Estimates from a network trained on simulations for real and hypothetical materials.

KSc3RuRhSn (space group I4/mmm) by ML-r2SCAN => heat of formation -0.6 eV per atom
IrMo on amorphous SiO2 by ML-r2SCAN (remark: a learned potential made the glass) => rigid work of separation 1.4 J/m^2